# Approximate values from a learned model (not first-principles results)

We ran ML-r2SCAN on Ca$_3$(InO$_3$)As (P6$_3$/mmc) (calculated at 300 K) and found that its median group velocity v$_g$ of the heat carriers is 2.87 km s⁻¹. When SeLaO$_2$Cl (I4mm) is calculated with ML-r2SCAN+rVV10, the cohesive energy E$_c$ is 5.06 eV/atom. When BaVTeO$_6$ (P-31c) is calculated with ML-r2SCAN+U, the magnetic polarization J is 0.051 T. We ran ML-r2SCAN+rVV10 on SrY$_2$Te$_3$ (Immm) and found that its cohesion energy calculated with SO coupling is 4.57 eV/atom.